Estimates, from a fitted model

For each compound: ML-estimated heat of formation [eV/at.]; ML-estimated bulk modulus [GPa]; ML-estimated volume per atom [Å³]
MoGa2 | -0.17 148 15.43
NbRh2 | -0.43 260 14.88
aluminium monoselenide | -0.98 30.1 24.3
LaIn4 | -0.44 54 26.7
Al2Ga | -0.04 73 17.22
CaLi(SbO3)2 | -2.16 109 12.08
MgTe6S13 | -0.12 19.2 26.6
Re2NiGeO10 | -1.61 51 14.23
K2As5 (Pnma, No. 62) | -0.33 14.0 31.2
Tl5Pb2I4Br5 | -0.81 17.6 36.1
LiTl3Te2 (P2_1/c, No. 14) | -0.46 22.5 30.0
Mn0.05Cr0.95Pb2O5 | -1.52 40.5 16.12
Ce0.75La0.25O1.85 | -3.80 174 14.16
SrBa5Se6O24 | -1.97 50 15.58
CaS3Pb | -1.07 46.4 24.3
K2TlO4 | -1.09 41.6 17.51
La4AsBrO8 | -3.23 99 16.63
LiH2SeBr | -0.76 14.9 18.73
Sc2Sn | -0.74 73 23.1
CsSi4H4N7 | -0.92 66 11.86
HoZnH5 | -0.35 64 9.14
TiSn | -0.43 101 20.3
Sm(SH)3 (P6_3/m, No. 176) | -1.03 34.5 15.80
TiAu3 | -0.33 165 16.50
Eu4Co3Ge3Se15 | -1.00 41.8 24.5
Ir0.5Au0.5Si2 | -0.29 159 15.96
CaO8P2Zn2 (R-3, No. 148) | -2.64 64 13.10
CeSn2O6 | -2.53 161 12.89
GdAlSe3 | -1.60 53 24.9
Co7Cu2 (C2/m, No. 12) | 0.02 169 11.24
Ni5Si3 | -0.49 189 11.26
BaCrCdS5 | -1.09 37.0 23.9